Estimated by a model fitted to DFT

m-hafnium oxide, Lu–Se defect pair (Lu(Hf)–Se(O)) by ML-HSE06 hybrid DFT (remark: shallow levels aren't counted) → transition level above valence band (+5/+3) 1 eV
β-gallium oxide, Li–Y defect pair (Li(Ga)–Y(Ga)) by ML-estimated HSE06 hybrid DFT (remark: shallow levels aren't counted) → transition level above valence band (-1/-2) 1.74 eV
HfZrO4 (Pc), Ga on Hf's site next to S on O's site, an ordered alloy by ML-estimated HSE06 hybrid DFT (remark: shallow levels aren't counted) → transition level above valence band (+3/+1) 2.04 eV
rutile germanium dioxide, C–Si defect pair (C(O)–Si(Ge)) by surrogate HSE06 hybrid DFT (remark: shallow levels aren't counted) → transition level above valence band (+2/0) 1.93 eV
β-silicon nitride, Ti–Mn defect pair (Ti(Si)–Mn(i)) by ML-estimated HSE06 hybrid DFT (remark: shallow levels aren't counted) → transition level above valence band (0/-1) 3.77 eV
2H-tungsten diselenide (P6_3/mmc), C–O defect pair (C(Se)–O(i)) by ML-estimated HSE06 hybrid DFT (remark: shallow levels aren't counted) → transition level above valence band (0/-1) 0.77 eV
4H-SiC (P63mc), Hf on Si's site next to a vacancy of C by ML-HSE06 hybrid DFT (remark: shallow levels aren't counted) → transition level above valence band (+1/0) 1.42 eV
zinc blende indium phosphide (F-43m), vacancy–Cr defect pair (V(P)–Cr(i)) by ML-estimated HSE06 hybrid DFT (remark: shallow levels aren't counted) → transition level above valence band (+2/+1) 0.34 eV